ML-r²SCAN+rVV10 with HSE06 band edges predicts that a Sb2S3(100)/HfS3(001) stack has a conduction band offset E_c(Sb2S3) − E_c(HfS3) of 0.71 eV.

ML-r²SCAN+rVV10 with HSE06 band edges predicts that Pm-3m ScF3(110) on Ia-3 La2O3(110) has a conduction band offset E_c(ScF3) − E_c(La2O3) of 0.11 eV.

ML-r²SCAN+rVV10 with HSE06 band edges gives an In2S3(001)/InP(110) stack a conduction band offset E_c(In2S3) − E_c(InP) of -0.41 eV.

ML-r²SCAN+rVV10 with HSE06 band edges predicts that a KSnAs(10-10)/zinc-blende BN(100) stack has a conduction band offset E_c(KSnAs) − E_c(BN) of -2.61 eV.

ML-r²SCAN+rVV10 with HSE06 band edges gives an InGaN2(100) [wurtzite (11-20)]/MgAl2Se4(0001) stack a conduction band offset E_c(InGaN2) − E_c(MgAl2Se4) of -0.29 eV.

ML-r²SCAN+rVV10 with HSE06 band edges predicts that a LaAsTe(101)/Bi2O2Se(101) stack has a conduction band offset E_c(LaAsTe) − E_c(Bi2O2Se) of 0.80 eV.

ML-r²SCAN+rVV10 with HSE06 band edges gives Fm-3m CsH(100) on R-3m NaSmS2(10-14) (remark: 4f levels left out) a conduction band offset E_c(CsH) − E_c(NaSmS2) of 0.01 eV.

ML-r²SCAN+rVV10 with HSE06 band edges gives Fm-3m Ar(111) on Fd-3m Ge(110) a conduction band offset E_c(Ar) − E_c(Ge) of 3.40 eV.

ML-r²SCAN+rVV10 with HSE06 band edges predicts that a La2O2S(0001)/CuGaS2(101) stack has a conduction band offset E_c(La2O2S) − E_c(CuGaS2) of 0.95 eV.

ML-r²SCAN+rVV10 with HSE06 band edges predicts that an Ag2SiO3(011)/CuGaSe2(110) stack has a conduction band offset E_c(Ag2SiO3) − E_c(CuGaSe2) of -0.33 eV.

ML-r²SCAN+rVV10 with HSE06 band edges gives a PbF4(001)/InGaP2(112) [zincblende (110)] stack, lattice match 3 a conduction band offset E_c(PbF4) − E_c(InGaP2) of -1.53 eV.

ML-r²SCAN+rVV10 with HSE06 band edges predicts that P2/c GdTaO4(001) on F-43m BP(110) (remark: 4f levels left out) has a conduction band offset E_c(GdTaO4) − E_c(BP) of -0.06 eV.

ML-r²SCAN+rVV10 with HSE06 band edges gives a CdTe(110)/RuSb2(010) stack a conduction band offset E_c(CdTe) − E_c(RuSb2) of 0.48 eV.

ML-r²SCAN+rVV10 with HSE06 band edges predicts that a rhombohedral Al2O3(01-12)/Ta2O5(110) stack has a conduction band offset E_c(Al2O3) − E_c(Ta2O5) of 3.08 eV.

ML-r²SCAN+rVV10 with HSE06 band edges gives an AlGaN2(100) [wurtzite (11-20)]/Si(111) stack, lattice match 2 a conduction band offset E_c(AlGaN2) − E_c(Si) of 1.04 eV.

ML-r²SCAN+rVV10 with HSE06 band edges gives a CaPtF6(01-12)/HfSiO4(110) stack a conduction band offset E_c(CaPtF6) − E_c(HfSiO4) of -2.90 eV.

ML-r²SCAN+rVV10 with HSE06 band edges predicts that P3m1 CuScS2(11-20) on Cmc21 SrBi2Ta2O9(100) has a conduction band offset E_c(CuScS2) − E_c(SrBi2Ta2O9) of 0.68 eV.

ML-r²SCAN+rVV10 with HSE06 band edges predicts that a KBr(110)/ZnAs(100) stack has a conduction band offset E_c(KBr) − E_c(ZnAs) of 1.82 eV.

ML-r²SCAN+rVV10 with HSE06 band edges gives a ThSiO4(110)/CuPN2(101) stack a conduction band offset E_c(ThSiO4) − E_c(CuPN2) of 1.29 eV.

ML-r²SCAN+rVV10 with HSE06 band edges predicts that a rhombohedral GeTe(11-20)/SnO2(100) stack has a conduction band offset E_c(GeTe) − E_c(SnO2) of 1.21 eV.

ML-r²SCAN+rVV10 with HSE06 band edges gives Cmme Pb2OClF(001) on Fd-3m Ge(111), fit 3 a conduction band offset E_c(Pb2OClF) − E_c(Ge) of -0.03 eV.

ML-r²SCAN+rVV10 with HSE06 band edges predicts that I41/amd YPO4(110) on Fd-3m MgRh2O4(111) has a conduction band offset E_c(YPO4) − E_c(MgRh2O4) of 1.87 eV.

ML-r²SCAN+rVV10 with HSE06 band edges predicts that a Bi2Se3(0001)/tetragonal GeO2(100) stack, lattice match 2 has a conduction band offset E_c(Bi2Se3) − E_c(GeO2) of -0.04 eV.

ML-r²SCAN+rVV10 with HSE06 band edges gives an InVO4(001)/CuGaSe2(101) stack a conduction band offset E_c(InVO4) − E_c(CuGaSe2) of 0.67 eV.